I4/mcm Nb5Ge3(110) on R-3c Ga2O3(0001) / ML-r²SCAN+rVV10 with HSE06 band edges (remark: this method failed a lab check) / E<sub>c</sub> − E<sub>F</sub> at the interface 0.7 eV